Predictions of a model fitted to DFT for known or invented materials (not simulated directly):

We ran ML-r2SCAN on orthorhombic Ca₂ZnS₃ in Imm2 and found that its isotopically pure average lattice thermal conductivity at 300 K (r2SCAN, BTE) is 4.6 W/m-K. We ran ML-r2SCAN on CuIrGaAl in P4mm and found that its estimated bandgap energy is 0.00 eV. We ran ML-r2SCAN+rVV10 with HSE06 band edges on the bct In(001)/zircon-type YVO₄(100) interface (remark: this method failed a lab check) and found that its n-type barrier height is 0.29 eV. When amorphous silicon scandium oxide (Si₀.₇₇Sc₀.₂₃O₁.₈₈₅) is calculated with an ML model of a learned potential, the ρ is 2.44 g/cm³.